| formula | symmetry | system | functional | mean lattice thermal conductivity with one isotope of each element at 300 K by the Boltzmann equation in r2SCAN [W/(m K)] |
|---|---|---|---|---|
| Pb2YInS5 | Cmc2_1 | temperature: 300 | ML-r2SCAN+rVV10 | 0.84 |
| CdBeSb2 | P2_1/c | - | ML-r2SCAN | 2.40 |